Estimated by a model fitted to DFT

- beta-Si3N4, nearest-neighbour configuration of Mg substituting for Si and Li at a site normally held by Si: ML-predicted HSE06 (remark: shallow levels aren't counted) transition level below conduction band (-4/-5) 2.12 eV
- wurtzite GaN, Hf_Ga-V_Ga complex: surrogate HSE06 binding energy of the pair in charge state +1 0.41 eV
- monoclinic HfO2 (space group P21/c), P_O-F_i pair: ML-predicted HSE06 charge-neutral pair binding energy 3.09 eV
- 2H-WS2, substitutional Cd on the W site as a nearest neighbour of the V_S defect: ML-estimated HSE06 (remark: shallow levels aren't counted) ε(-2/-3) above the valence band maximum 1.42 eV
- diamond cubic Si (space group Fd-3m), single Sn atom replacing Si in the first coordination shell of Sc occupying one Si site: surrogate HSE06 E_B (neutral) 0.25 eV
- rutile SnO2, Zn_Sn-C_i pair: ML-estimated HSE06 association energy for Zn_Sn(-1) + C_i(+4) → Zn_Sn–C_i(+3) 3.67 eV
- wurtzite AlN (space group P63mc), substitutional C on the Al sublattice paired with a Lu_Al substitution: estimated HSE06 binding energy of the complex formed via C_Al(-3) + Lu_Al(0) → C_Al–Lu_Al(-3) 1.05 eV
- MoS2, Ni_int in charge state +1, bulk 2H: ML-predicted r2SCAN hopping barrier for long-range diffusion 0.75 eV
- bixbyite Sc2O3, +6 state of W interstitial: ML-r2SCAN migration barrier 2.5 eV
- germanium, As at a Ge site next to Cl in place of one Ge atom: estimated HSE06 binding energy (positive if they attract) (between neutral defects) 1.36 eV
- zinc-blende AlAs, first-neighbour pair formed by a single Ag atom replacing Al and Ca at a site normally held by Al: surrogate HSE06 binding energy in the neutral charge state 0.36 eV
- Al (space group Fm-3m), Be migration by the vacancy mechanism, fcc, on Al's site, paired with a vacancy of Al: ML-estimated r2SCAN migration barrier 0.92 eV